Estimates, from a fitted model

# ML-estimated ΔH_f [eV/at.]; ML-estimated Debye characteristic temperature [K]
cesium selenide = -1.3 110
Cu₁₂In₄Se₁₃ = -0.40 220
As₂TeF₁₄ = -2.1 190
KAg3O2 = -0.54 170
Hf6Ge3Sb14As2 = -0.50 250
La0.3Sb0.7O0.96 (Fm-3m) = -2.1 270
calcium arsenide = -1.3 300
NbAl0.79Cu1.21 = -0.27 380
Rb₃NdO₃ = -2.2 210
YAl3Pd = -0.75 410
Lu₂Fe₃P₃O₁₅ = -2.7 490
K₂Sb₅Se₂IO₁₄ = -1.5 270
Zn2Si = -0.06 410
scandium monoxide = -3.2 670
K₃In₂HO₅ = -1.7 300
Pd(BrO₃)₂ = -0.12 200
Sr₀.₆TiNi₀.₄O₃ = -3.0 540
Sm₂OF₄ = -4.3 350
Cs3Bi2SBrCl6 = -1.5 140
Yb₅Cu₃ = -0.20 150
Pd₃S₄ (#227) = -0.34 270
Zr₂₁S₈ (#87) = -1.1 300
Fe0.94In0.06S1.33 = -0.58 310
KI₂Br₁₃P₂ = -0.48 120